Machine-learning estimates:

With ML-r²SCAN, we obtain for Co1 Mo8 Nb2 in #1 a second-order elastic constant C44 of 98.8 GPa. Calculations on Na3CoMn3S8 in R-3m with ML-r²SCAN yield a second-order elastic constant C44 of 20.6 GPa. With ML-r²SCAN, we obtain for Al1 In2 Pd4 Sr1 in #166 a second-order elastic constant C44 of 24.2 GPa. Calculations on Ba3 Gd1 Ir2 O9 in #164 with ML-r²SCAN yield a second-order elastic constant C44 of 69.6 GPa. Calculations on Sn4 Sr3 Zn4 in #71 with ML-r²SCAN yield a second-order elastic constant C44 of 30.0 GPa. With ML-r²SCAN, we obtain for Ga1 Si2 V1 in #2 a second-order elastic constant C44 of 86.0 GPa. With ML-r²SCAN, we obtain for Hf5 Mg1 Sb6 in #12 a second-order elastic constant C44 of 64.9 GPa. With ML-r2SCAN+U, we obtain for Ba1 Ca1 F6 Sr1 in #163 a second-order elastic constant C44 of 24.3 GPa. Calculations on B2 Ca1 K1 O6 in #148 with ML-r²SCAN yield a second-order elastic constant C44 of 15.9 GPa. Calculations on Al1 Cr2 Fe1 Ir2 Nb18 in #59 with ML-r²SCAN yield a second-order elastic constant C44 of 64.0 GPa. With ML-r2SCAN+rVV10, we obtain for As6 Be2 S7 Te4 in #166 a second-order elastic constant C44 of 11.9 GPa. With ML-r2SCAN+U, we obtain for Ca2 Mo1 O6 Po1 in #113 a second-order elastic constant C44 of 26.1 GPa. Calculations on Be3 Mg1 S16 Ti8 in #12 with ML-r²SCAN yield a second-order elastic constant C44 of 47.6 GPa. Calculations on Hf2RhGeSi in C2/m with ML-r²SCAN yield a second-order elastic constant C44 of 100.4 GPa. Calculations on In1 Ir1 Ni2 O9 Sb1 in #129 with ML-r2SCAN+U yield a second-order elastic constant C44 of 75.1 GPa. Calculations on Al6 Mn1 Si4 Y2 in #152 with ML-r²SCAN yield a second-order elastic constant C44 of 57.8 GPa. With ML-r²SCAN, we obtain for Ag4 Ge3 K8 O8 Te4 in #1 a second-order elastic constant C44 of 13.1 GPa. Calculations on SmMg2H7 in P41212 with ML-r2SCAN and PBEsol+U yield a second-order elastic constant C44 of 47.7 GPa. Calculations on Ga6 Ti1 Zr6 in #148 with ML-r²SCAN yield a second-order elastic constant C44 of 64.5 GPa. With ML-r²SCAN, we obtain for LaCo2Ti2N in I4/mmm a second-order elastic constant C44 of 40.3 GPa. With ML-r2SCAN+rVV10, we obtain for Ba6 Bi2 Ir1 Sb1 in #14 a second-order elastic constant C44 of 13.6 GPa. With ML-r²SCAN, we obtain for Np6 P2 Se3 Si1 in #12 a second-order elastic constant C44 of 60.7 GPa. With ML-r²SCAN, we obtain for O3Ga23 in R-3m a second-order elastic constant C44 of 23.0 GPa. With ML-r²SCAN, we obtain for C3 Mg1 Zr4 in #194 a second-order elastic constant C44 of 42.0 GPa. With ML-r2SCAN+rVV10, we obtain for As4 Cd1 Rh4 S1 in #160 a second-order elastic constant C44 of 38.5 GPa. With ML-r2SCAN+rVV10 and r2SCAN, we obtain for BaSrAuSb in F-43m a second-order elastic constant C44 of 14.5 GPa. With ML-r²SCAN, we obtain for Y5Rh4Si6 in Immm a second-order elastic constant C44 of 60.4 GPa. Calculations on Bi4 N1 Sn2 in #98 with ML-r2SCAN+rVV10 yield a second-order elastic constant C44 of 8.0 GPa. Calculations on Ca2Cu5O7 in P2/m with ML-r2SCAN+U yield a second-order elastic constant C44 of 23.5 GPa. With ML-r²SCAN, we obtain for Br3 K5 O2 in #3 a second-order elastic constant C44 of 8.8 GPa. With ML-r2SCAN+U, we obtain for Al2 H7 in #15 a second-order elastic constant C44 of 16.8 GPa. Calculations on Ag1 La1 Se2 in #19 with ML-r²SCAN yield a second-order elastic constant C44 of 23.0 GPa.